Machine-learning estimates (not first-principles results):

When amorphous Mg71Al21Si8 oxide is calculated with ML-DFT-r2SCAN (remark: a learned potential made the glass), the estimated electronic band gap taking tail states into account is 3.61 eV.
We ran ML-DFT-HSE06 on amorphous Ge24Si24Se52 (remark: a learned potential made the glass) and found that its estimated electronic gap not counting tail states is 2.14 eV.
When Si–Sr–La–Ti–O–N glass (16.6 at.% Si, 11.7 at.% Sr, 9.3 at.% La, 2.8 at.% Ti, 50.1 at.% O and 9.5 at.% N) is calculated with ML-DFT-r2SCAN (remark: a learned potential made the glass), the estimated electronic band gap taking tail states into account is 2.99 eV.
We ran ML-DFT-HSE06 on Si–Sr–Sc–O glass (28.1 at.% Si, 3.9 at.% Sr, 3.2 at.% Sc and 64.9 at.% O) (remark: a learned potential made the glass) and found that its estimated electronic band gap taking tail states into account is 5.68 eV.
When amorphous Ga73Sc27 oxynitride with 26% N is calculated with ML-DFT-r2SCAN (remark: a learned potential made the glass), the estimated electronic band gap taking tail states into account is 2.68 eV.
We ran ML-DFT-r2SCAN on amorphous Si54Y26Mg13Sc7 oxide (remark: a learned potential made the glass) and found that its estimated electronic band gap taking tail states into account is 4.58 eV.
When Te–Mg–Sr–O glass (24.5 at.% Te, 9.4 at.% Mg, 3.8 at.% Sr and 62.3 at.% O) is calculated with ML-DFT-r2SCAN (remark: a learned potential made the glass), the estimated electronic band gap taking tail states into account is 2.59 eV.
When amorphous Sb56Y44 oxynitride with 22% N is calculated with ML-DFT-r2SCAN (remark: a learned potential made the glass), the estimated electronic band gap taking tail states into account is 2.47 eV.
We ran ML-DFT-HSE06 on SbTe glass (atomic ratio Sb:Te = 33:67) (remark: a learned potential made the glass) and found that its estimated electronic gap not counting tail states is 1.14 eV.
When Si–Sc–Al–O glass (25.5 at.% Si, 5.9 at.% Sc, 3.5 at.% Al and 65.1 at.% O) is calculated with ML-DFT-r2SCAN (remark: a learned potential made the glass), the estimated electronic band gap taking tail states into account is 4.45 eV.
When Si–Sc–Mg–O glass (16.6 at.% Si, 16.2 at.% Sc, 4.9 at.% Mg and 62.3 at.% O) is calculated with ML-DFT-r2SCAN (remark: a learned potential made the glass), the estimated electronic band gap taking tail states into account is 4.29 eV.
We ran ML-DFT-HSE06 on Y–Al–O glass (34.4 at.% Y, 5.6 at.% Al and 60 at.% O) (remark: a learned potential made the glass) and found that its estimated electronic band gap taking tail states into account is 4.89 eV.
When amorphous Ta51Si49 oxide is calculated with ML-DFT-HSE06 (remark: a learned potential made the glass), the estimated electronic band gap taking tail states into account is 5.05 eV.
We ran ML-DFT-r2SCAN on Sr–Si–Ti–O glass (24.5 at.% Sr, 15.8 at.% Si, 1.2 at.% Ti and 58.5 at.% O) (remark: a learned potential made the glass) and found that its estimated electronic band gap taking tail states into account is 3.91 eV.
We ran ML-r2SCAN+D3 on a-S60Sb24Si16 (remark: a learned potential made the glass) and found that its estimated electronic gap not counting tail states is 2.15 eV.
When Si–Ta–Sr–O glass (14.6 at.% Si, 10.7 at.% Ta, 9.4 at.% Sr and 65.3 at.% O) is calculated with ML-DFT-r2SCAN (remark: a learned potential made the glass), the estimated electronic band gap taking tail states into account is 4.02 eV.
We ran ML-DFT-r2SCAN on Si–Al–Sc–O–N glass (24.3 at.% Si, 11.4 at.% Al, 3.5 at.% Sc, 40.8 at.% O and 20.1 at.% N) (remark: a learned potential made the glass) and found that its estimated electronic band gap taking tail states into account is 3.16 eV.
We ran ML-DFT-HSE06 on amorphous Si79Al12La9 oxide (remark: a learned potential made the glass) and found that its estimated electronic band gap taking tail states into account is 5.84 eV.
When amorphous Ge9S33Te58 is calculated with ML-r2SCAN+D3 (remark: a learned potential made the glass), the estimated electronic gap not counting tail states is 1.09 eV.
We ran ML-DFT-HSE06 on Si–Ta–Al–O–N glass (22.8 at.% Si, 10.9 at.% Ta, 1.4 at.% Al, 44.8 at.% O and 20.1 at.% N) (remark: a learned potential made the glass) and found that its estimated electronic band gap taking tail states into account is 3.38 eV.
When AsSbSe glass (atomic ratio As:Sb:Se = 12:14:74) is calculated with ML-DFT-HSE06 (remark: a learned potential made the glass), the estimated electronic gap not counting tail states is 1.74 eV.
When Al–Si–O–N glass (26.3 at.% Al, 14.1 at.% Si, 43.5 at.% O and 16.1 at.% N) is calculated with ML-DFT-r2SCAN (remark: a learned potential made the glass), the estimated electronic band gap taking tail states into account is 3.42 eV.
When Si–Al–Y–O–N glass (22.7 at.% Si, 7.6 at.% Al, 5.8 at.% Y, 60.7 at.% O and 3.2 at.% N) is calculated with ML-DFT-HSE06 (remark: a learned potential made the glass), the estimated electronic band gap taking tail states into account is 5.25 eV.
We ran ML-r2SCAN+D3 on GaSiAsTe glass (atomic ratio Ga:Si:As:Te = 14:7:53:26) (remark: a learned potential made the glass) and found that its estimated electronic gap not counting tail states is 1.26 eV.
When GeSeS glass (atomic ratio Ge:Se:S = 18:69:13) is calculated with ML-DFT-HSE06 (remark: a learned potential made the glass), the estimated electronic gap not counting tail states is 2.46 eV.
When amorphous S72Y28 oxide is calculated with ML-DFT-r2SCAN (remark: a learned potential made the glass), the estimated electronic band gap taking tail states into account is 4.43 eV.
When GeSiAsTeSe glass (atomic ratio Ge:Si:As:Te:Se = 12:16:25:40:7) is calculated with ML-DFT-HSE06 (remark: a learned potential made the glass), the estimated electronic gap not counting tail states is 1.58 eV.
When Al–Si–La–O glass (20.9 at.% Al, 13.8 at.% Si, 2.6 at.% La and 62.8 at.% O) is calculated with ML-DFT-r2SCAN (remark: a learned potential made the glass), the estimated electronic band gap taking tail states into account is 4.27 eV.
We ran ML-r2SCAN+D3 on GeSiTeS glass (atomic ratio Ge:Si:Te:S = 9:7:22:62) (remark: a learned potential made the glass) and found that its estimated electronic gap not counting tail states is 1.66 eV.
When GaSbTeSe glass (atomic ratio Ga:Sb:Te:Se = 30:14:40:16) is calculated with ML-DFT-HSE06 (remark: a learned potential made the glass), the estimated electronic gap not counting tail states is 1.75 eV.
When Si–Sc–Y–O glass (24.3 at.% Si, 7 at.% Sc, 3.9 at.% Y and 64.9 at.% O) is calculated with ML-DFT-r2SCAN (remark: a learned potential made the glass), the estimated electronic band gap taking tail states into account is 4.50 eV.
When Ge–Sr–O glass (27.3 at.% Ge, 9.1 at.% Sr and 63.6 at.% O) is calculated with ML-DFT-r2SCAN (remark: a learned potential made the glass), the estimated electronic band gap taking tail states into account is 3.51 eV.